At the ML-DFT-r2SCAN level, the La–Mg exchange defect in tetragonal La3YMg2 [P4/mmm] (charge: 0) shows a formation energy of a pair of neighbouring anti-site defects of 0.8 eV.

At the ML-DFT-r2SCAN level, Ce and Sn on each other's sites in CeSn5 [P6/mmm] (charge: 0) shows a formation energy of a pair of neighbouring anti-site defects of 1.5 eV.

At the ML-DFT-r2SCAN level, the Se–La exchange defect in tetragonal La17Se24 [I-4] (charge: 0) shows a formation energy of a pair of neighbouring anti-site defects of 4.8 eV.

According to ML-r2SCAN+rVV10, the Sb–Ca exchange defect in orthorhombic Ca3LaGaSb4 [Pmn21] (charge: 0) has a formation energy of a pair of neighbouring anti-site defects of 3.3 eV.

According to ML-DFT-r2SCAN, the Cu–Ta exchange defect in triclinic Ta4Zn2Cu2MoO17 [P-1] (charge: 0) has a formation energy of a pair of neighbouring anti-site defects of 1.6 eV.

At the ML-DFT-r2SCAN level, the C–W exchange defect in hexagonal WC2 [P6422] (charge: 0) shows a formation energy of a pair of neighbouring anti-site defects of 9.4 eV.

At the ML-DFT-r2SCAN level, the Sn–In exchange defect in tetragonal InSn3 [I4/mmm] (charge: 0) shows a formation energy of a pair of neighbouring anti-site defects of 0.1 eV.

At the ML-DFT-r2SCAN level, K and Tc on each other's sites in K6Tc6HCl18 [P1] (charge: 0) shows a formation energy of a pair of neighbouring anti-site defects of 3.6 eV.

According to ML-r2SCAN+rVV10, the Sb–Se exchange defect in monoclinic SbSe2 [Cm] (charge: 0) has a formation energy of a pair of neighbouring anti-site defects of 1.4 eV.

According to ML-DFT-r2SCAN, the Mo–C exchange defect in rhombohedral ZrMoC2 [R-3m] (charge: 0) has a formation energy of a pair of neighbouring anti-site defects of 8.4 eV.

At the ML-DFT-r2SCAN level, the Ho–Br exchange defect in hexagonal holmium oxybromide (HoOBr) [P63/mmc] (charge: 0) shows a formation energy of a pair of neighbouring anti-site defects of 9.8 eV.

According to ML-DFT-r2SCAN, the Al–Ga exchange defect in triclinic Ga7AlS12 [P-1] (charge: 0) has a formation energy of a pair of neighbouring anti-site defects of 0.0 eV.